Learned estimates of DFT results for real and hypothetical materials (not simulated directly)

| crystal | symmetry | system | method | result |
|---|---|---|---|---|
| silver hexafluorotantalate (AgTaF6) | P-1, no. 2 | T/K = 300 | ML-DFT (r2SCAN) | κ_L (isotopically pure) 0.68 W m⁻¹ K⁻¹ |
| Mg6Ga5SbS16 | P-4, no. 81 | - | ML-r2SCAN+rVV10 | heat of formation -1.09 eV atom⁻¹ |